Machine-learning estimates, not calculations

ML-predicted r2SCAN run on HfO2 in P21/c, Al_i [+1], monoclinic finished: energy barrier for diffusion (excluding formation) = 2.65 eV
ML-estimated HSE06 run on 4H-SiC, Be on C's site next to F on C's site (remark: shallow levels aren't counted) finished: ε(+2/+1) above the valence band maximum = 0.26 eV
ML-estimated HSE06 run on wurtzite GaN, Cd_Ga substitution next to W on the Ga site (remark: shallow levels aren't counted) finished: (+2/+1) level measured from the valence band maximum = 1.66 eV